# A fitted model's guesses for known or invented materials (not first-principles results)

cubic cadmium oxide (100) with a hexagonal beryllium (10-11) overlayer by ML-r2SCAN+rVV10 with HSE06 band edges (remark: this method failed a lab check) => Φ_Bn -1.02 eV
Pm-3m TbMg(110) on F-43m BAs(111)A, fit 4 by ML-r2SCAN+rVV10 with HSE06 band edges (remark: this method failed a lab check; 4f levels left out) => Φ_Bn 1.04 eV
tetragonal AlGaAs2 (100) [zincblende (110)] with a cubic dirhodium phosphide (110) overlayer, coincidence cell 4 by ML-r2SCAN+rVV10 with HSE06 band edges (remark: this method failed a lab check) => Φ_Bn 0.90 eV
monoclinic scandium tantalate (110) with an orthorhombic chromium monoboride (010) overlayer by ML-r2SCAN+rVV10 with HSE06 band edges (remark: this method failed a lab check) => Φ_Bn 1.73 eV
tetragonal cadmium germanium arsenide (110) with a cubic lanthanum tristannide (100) overlayer by ML-r2SCAN+rVV10 with HSE06 band edges (remark: this method failed a lab check) => Φ_Bn -0.01 eV
tetragonal calcium chromate (110) with a tetragonal tin (110) overlayer by ML-r2SCAN+rVV10 with HSE06 band edges (remark: this method failed a lab check) => Φ_Bn 0.33 eV
tetragonal manganese(II) fluoride (100) with a cubic niobium (110) overlayer by ML-r2SCAN+rVV10 with HSE06 band edges (remark: this method failed a lab check) => Φ_Bn 2.25 eV
I4/mmm MoSi2(001) on P-4m2 AlGaAs2(001) [zincblende (100)] by ML-r2SCAN+rVV10 with HSE06 band edges (remark: this method failed a lab check) => Φ_Bn 1.01 eV
rhombohedral zinc silicate (21-31) with a tetragonal chromium dioxide (100) overlayer by ML-r2SCAN+rVV10 with HSE06 band edges (remark: this method failed a lab check) => Φ_Bn 3.13 eV
Cmcm Pd3Te2(010) on R-3m CuAlO2(01-12) by ML-r2SCAN+rVV10 with HSE06 band edges (remark: this method failed a lab check) => Φ_Bn 1.91 eV
cubic indium antimonide (110) with a cubic lanthanum dihydride (110) overlayer by ML-r2SCAN+rVV10 with HSE06 band edges (remark: this method failed a lab check) => Φ_Bn -0.33 eV
orthorhombic magnesium silicon nitride (010) with an orthorhombic Cu2SnTe3 (010) overlayer by ML-r2SCAN+rVV10 with HSE06 band edges (remark: this method failed a lab check) => Φ_Bn 3.08 eV
P42/mnm RuO2(100) on Ia-3 In2O3(110) by ML-r2SCAN+rVV10 with HSE06 band edges (remark: this method failed a lab check) => Φ_Bn 0.14 eV
rhombohedral strontium orthovanadate (0001) with a cubic PtAl (111) overlayer by ML-r2SCAN+rVV10 with HSE06 band edges (remark: this method failed a lab check) => Φ_Bn 0.70 eV
cubic zinc ferrite (110) with a hexagonal nickel arsenide (10-10) overlayer by ML-r2SCAN+rVV10 with HSE06 band edges (remark: this method failed a lab check) => Φ_Bn 0.90 eV
tetragonal tin dioxide (100) with a rhombohedral B13C2 (01-12) overlayer by ML-r2SCAN+rVV10 with HSE06 band edges (remark: this method failed a lab check) => Φ_Bn -0.40 eV